Machine-learning estimates for materials that may not exist (not first-principles results):

1. F in Ag at 600 K: ML-DFT-r2SCAN Gibbs free energy of grain boundary segregation -0.61 eV
2. non-crystalline SiScSrON (19.8 at.% Si, 16.1 at.% Sc, 5.4 at.% Sr, 37.5 at.% O and 21.1 at.% N): an ML model of a learned potential ρ 3.42 g/cm3
3. CrV(PO4)2F2 (P-1): ML-r²SCAN+U (remark: without LO-TO splitting) ω_max(Γ) 1112 cm^-1
4. Y5SiGe5Ir2 (P21): ML-DFT-r2SCAN shear modulus G 57 GPa